ML estimates for possibly hypothetical materials:

[ML-r2SCAN] Zr6RhAg (R-3): total density of states (TDOS) at EF = 0.98 per eV per atom
[ML-r2SCAN] Rb16MgHg7F32 (Pmmm): E(VB) − E(VB−1) = 0.003 eV
[ML-r2SCAN+rVV10] monoclinic ordered Ti2Si0.5Sn0.5S6 (C2/c): density ρ = 3.26 g/cm3
[ML-r2SCAN shifted to the HSE06 gap] trigonal BaSiAs2O8 (P-3): direct-transition absorption coefficient α(589 nm) = 0.0 per μm
[ML-r2SCAN] monoclinic Ag6TiZr5 (C2/m): interband ε2 at 1.25 eV = 31.6
[ML-r2SCAN] BaNb2O3(SbO4)2 (R-3m): stiffness matrix element C44 = 48.7 GPa
[ML-r2SCAN+rVV10] In(101)/TiIr3(110), coincidence cell 3: contact potential difference Φ(In) − Φ(TiIr3) = -0.77 eV
[ML-r2SCAN] trigonal Zr5BaP6 (P-3m1): stiffness matrix element C11 = 190 GPa
[ML-r2SCAN] hexagonal Bi7Ru12Sr2 (P-6): Pugh's ratio B/G = 2.51
[ML-r2SCAN+rVV10] monoclinic Bi2GaCa3 (C2/m): stiffness matrix element C66 = 21.5 GPa
[ML-r2SCAN+U] triclinic EuMoAs2O8 (P-1): magnetisation μ0M = 0.574 T
[ML-r2SCAN] MnP2O6 (C2/c), (11-3) surface: predicted surface band gap = 3.61 eV